Estimated by a model fitted to DFT

Calculations on a single Fe interstitial immediately neighbouring one Mn atom in place of a host In atom in zinc-blende InP with ML-HSE06 (remark: shallow levels aren't counted) yield a ε(+1/0) above the valence band maximum of 0.43 eV.
With estimated HSE06, we obtain for an extra Li atom between lattice sites directly beside a single P atom replacing O in Si2N2O (Cmc21) (remark: shallow levels aren't counted) a location of ε(+1/0) above the valence band edge of 1.61 eV.
Calculations on interstitial Ni beside Al replacing a Ge atom in argutite (GeO2) with ML-predicted HSE06 (remark: shallow levels aren't counted) yield a ε(0/-1) referenced to the valence band edge of 3.5 eV.
With surrogate HSE06, we obtain for a Fe_Cu substitution next to a magnesium atom occupying a copper site in cuprite Cu2O (remark: shallow levels aren't counted) a transition level above valence band (+1/0) of 1.38 eV.
With surrogate HSE06, we obtain for C substituting for Hf and Br at a site normally held by O side by side in monoclinic HfO2 (P21/c) (remark: shallow levels aren't counted) a transition level for -3/-5 relative to the VBM of 5.35 eV.
With estimated HSE06, we obtain for a complex of the Co interstitial and Pt on the Si sublattice at nearest-neighbour separation in diamond cubic Si (remark: shallow levels aren't counted) a (0/-1) level measured from the valence band maximum of 0.86 eV.
Calculations on Fe on Zr's site next to Mg on Zr's site in monoclinic ZrO2 with ML-estimated HSE06 (remark: shallow levels aren't counted) yield a +1/0 level relative to the VBM of 0.75 eV.
With ML-HSE06, we obtain for Zn on Ti's site next to interstitial H in rutile TiO2 (remark: shallow levels aren't counted) a location of ε(-1/-2) above the valence band edge of 3.3 eV.
Calculations on titanium on the indium site beside substitutional phosphorus on the oxygen sublattice in crystalline InGaZnO4, with Ga and Zn ordered in rows with ML-predicted HSE06 (remark: shallow levels aren't counted) yield an energy of the +6/+4 transition above the valence band top of 0.88 eV.
With surrogate HSE06, we obtain for the Cl_S-Sc_Mo complex in 2H-MoS2 (remark: shallow levels aren't counted) a ε(0/-1) above the valence band maximum of 0.17 eV.
Calculations on the 1NN complex of an interstitial N atom with As substituting for B in cubic BAs (F-43m) with ML-estimated HSE06 (remark: shallow levels aren't counted) yield a 0/-1 charge-state transition energy above the VBM of 1.65 eV.
Calculations on a complex of Mn on the Al site and a Zn_Al substitution in wurtzite AlN with ML-HSE06 (remark: shallow levels aren't counted) yield a (-1/-2) level measured from the valence band maximum of 3.01 eV.